Read every value below as a machine-learned estimate of what the stated method would give, not as a calculation or measurement. Some random noise has been added.

For the binding energy (positive if they attract) (between neutral defects) of a complex of a Ni interstitial and As substituting for Te in CdTe, estimated HSE06 yields 1.50 eV.
For a system consisting of the 1NN complex of a vacancy on the Se sublattice with substitutional C on the Mo site in 1L MoSe2, the estimated HSE06 binding energy (drop in energy from two distant neutral defects to one neutral pair) is 2.6 eV.
Estimated HSE06 | the vacancy-manganese pair (V_O–Mn_Ge) in rutile germanium dioxide (P4_2/mnm) | binding energy (positive if they attract) (between neutral defects) | 1.5 eV
Turning to F on O's site next to interstitial W in wurtzite BeO (P63mc), the estimated HSE06 binding energy (positive if they attract) (between neutral defects) amounts to 0.03 eV.
The short answer is that the estimated HSE06 binding energy (positive if they attract) (between neutral defects) for the Zn_i-Mg_Ti associate in rutile titanium dioxide is 4.2 eV.
If estimated HSE06 is used for the complex formed by a missing Ga atom and Ga-site Nb (v_Ga–Nb_Ga) in gallium monoarsenide, the resulting E_bind (neutral defects, > 0 is attractive) is about 1.8 eV.
The estimated HSE06 functional places the pair binding energy (isolated defects minus complex) for neutral pair from neutral constituents for the Bi-O pair (Bi(N)–O(i)) in aluminum nitride at 2.06 eV.
Estimated association energy for neutral defects (isolated defects minus complex) for the hydrogen-boron pair (H_O–B_Ce) in fluorite CeO2 (estimated HSE06): 0.8 eV.
The estimated HSE06 E_bind (positive = bound) for neutral pair from neutral constituents for P on O's site next to Sr on Ga's site in β-Ga2O3 (C2/m) is about 0.8 eV.
For the Na–Pd complex (Na(Si)–Pd(i)) in 4H-silicon carbide (P63mc), we find the estimated HSE06 binding energy (positive if they attract) (between neutral defects) to be 4.8 eV.
With exchange and correlation described by estimated HSE06, the binding energy (positive if they attract) (between neutral defects) for a pair made of Co in an interstitial position and Mn in an interstitial position (Co_i–Mn_i) in 3C-SiC (F-43m, no. 216) is 2.2 eV.
